compound, functional, remark, gate electrode EWF [eV]
"largely disordered GaW on ZrO2, interfacial oxygen 2 nm⁻²", ML-r2SCAN meta-GGA, a learned potential made the glass; this method failed a lab check, 4.14